Machine-learning estimates, not calculations

compound  space group  system  functional  result
wurtzite AlN  P63mc  complex of a Be atom occupying an Al site and Sn at an Al site  ML-estimated HSE06  complex binding energy, Be_Al(-1) + Sn_Al(+1) → Be_Al–Sn_Al(0) 0.7 eV
C  Fd-3m  P_C substitution paired with an extra, interstitial K atom  ML-predicted HSE06  binding energy (positive if they attract) (Fermi level at mid-gap) -1.4 eV
α-Al2O3  -  nearest-neighbor pair of a vacancy on the O site and Sc replacing an Al atom  surrogate HSE06  energy released by the reaction Sc_Al(0) + v_O(0) → Sc_Al–v_O(0) 0.56 eV
wurtzite GaN  P63mc  La_Ga-Mn_i complex  ML-HSE06  pair binding energy at total charge +3 0.34 eV
Hf0.5Zr0.5O2 in hafnia's polar orthorhombic form, with Hf and Zr in alternate (001) planes  -  potassium atom at an interstitial site beside yttrium substituting for hafnium  ML-HSE06  binding energy (positive if they attract) (Fermi level at mid-gap) 0.25 eV
zinc-blende GaP  -  F on P's site next to interstitial O  estimated HSE06  binding energy (positive if they attract) (between neutral defects) 1.04 eV
diamond cubic Si  Fd-3m  nearest-neighbour pair of one Cl atom in an interstitial position and one Cu atom in an interstitial position  ML-predicted HSE06  binding energy (attraction positive) for Cl_i(+1) + Cu_i(+1) → Cl_i–Cu_i(+2) -0.06 eV
α-quartz SiO2  -  P on Si's site next to interstitial Be  surrogate HSE06  neutral-state association energy 1.47 eV
β-gallium oxide  C2/m, no. 12  Fe on the Ga site next to a vanadium interstitial  ML-HSE06  pair binding energy (Fe_Ga^× + vanadium_i^•• -> (Fe_Ga–vanadium_i)^••, energy released on pairing) 0.24 eV
MgO  Fm-3m  lithium substituting for magnesium paired with a nitrogen atom occupying an oxygen site  ML-estimated HSE06  binding energy evaluated at the valence band's top 2.49 eV
rutile TiO2  P42/mnm  nearest-neighbour pair of the Cu-on-Ti substitution and Mo at a site normally held by Ti  estimated HSE06  binding energy (positive if they attract) (Cu_Ti(-3) + Mo_Ti(+2) → Cu_Ti–Mo_Ti(-1)) 0.59 eV
zinc-blende GaAs  F-43m  Na_Ga-H_i pair  ML-predicted HSE06  binding energy (positive if they attract) (Na_Ga(-1) + H_i(+1) → Na_Ga–H_i(0)) 1.09 eV
beta-SiC  -  complex of Sc on the Si sublattice and Hf on the C sublattice at nearest-neighbour separation  ML-predicted HSE06  binding energy for E_F pinned at mid-gap 1.44 eV
cubic ZnTe  -  Ga occupying one Te site with the Be_Zn substitutional defect as its nearest neighbour  surrogate HSE06  binding energy in the neutral charge state 0.22 eV
wurtzite BeO  P63mc  Na atom at an interstitial site beside Fe at a Be site  ML-predicted HSE06  binding energy (positive if they attract) (Fe_Be(-2) + Na_i(-1) → Fe_Be–Na_i(-3)) 0.53 eV
baddeleyite (ZrO2)  -  interstitial F directly beside an interstitial Cu atom  ML-estimated HSE06  energy gain upon Cu_i(+1) + F_i(-1) → Cu_i–F_i(0) 0.6 eV
polar orthorhombic HfO2  -  Be_Hf-F_O complex  estimated HSE06  E_B (neutral) 5.13 eV
antiferrodistortive SrTiO3  -  Si-on-Sr substitution paired with the Cl_i defect at nearest-neighbour distance  ML-predicted HSE06  defect-pair binding energy for Si_Sr(+2) + Cl_i(0) → Si_Sr–Cl_i(+2) 0.6 eV
molybdenite (MoS2)  P63/mmc  complex of As substituting for S and substitutional Ge on the Mo sublattice  ML-predicted HSE06  fixed-charge binding energy for As_S(0) + Ge_Mo(-1) → As_S–Ge_Mo(-1) 0.56 eV
β-Si3N4  -  Si in place of one N atom beside Mn replacing a Si atom  ML-HSE06  binding energy of the -2 complex 1.31 eV
alpha-quartz GeO2  -  nearest-neighbour pair of Zn on the Ge sublattice and Si occupying one Ge site  ML-estimated HSE06  energy lowering upon pairing, Si_Ge(0) + Zn_Ge(0) → Si_Ge–Zn_Ge(0) 0.39 eV
zincite (ZnO)  -  interstitial Be next to interstitial Co  estimated HSE06  binding energy associated with Be_i(+2) + Co_i(+1) + 2 e⁻ → Be_i–Co_i(+1) -0.43 eV
h-BN  P63/mmc  1NN complex of a vacancy left by a missing N atom with Cu at an interstitial site  estimated HSE06  binding energy with the Fermi level at the conduction band's bottom 2.58 eV
rutile SnO2  P42/mnm  interstitial Na next to interstitial vanadium (V, which isn't a vacancy)  estimated HSE06  pairing energy for (Naᵢ–vanadiumᵢ)⁴⁺ formed from Naᵢ⁺ + vanadiumᵢ³⁺ (energy cost of separating the pair) -0.84 eV
germanium  -  interstitial Co next to interstitial O  ML-HSE06  binding energy (positive if they attract) (between neutral defects) 0.35 eV
c-In2O3  -  complex of P in place of one In atom and Zn in place of one In atom  estimated HSE06  binding energy for E_F pinned at mid-gap 1.11 eV
zinc-blende InP  -  tungsten at an indium site beside a Li_In substitution  estimated HSE06  binding energy of the -1 complex 0.71 eV
zinc-blende ZnSe  -  Nb on the Zn sublattice paired with Sc at a site normally held by Zn at nearest-neighbour distance  estimated HSE06  fixed-charge binding energy (q = 0) 0.48 eV
hafnon (HfSiO4)  -  Mn_Si-N_O complex  surrogate HSE06  binding energy associated with Mn_Si(-1) + N_O(-1) → Mn_Si–N_O(-2) -0.09 eV
zinc-blende SiGe  -  Bi_Ge-Sc_Ge pair, an ordered alloy  ML-HSE06  binding energy (positive if they attract) (Fermi level at mid-gap) 0.31 eV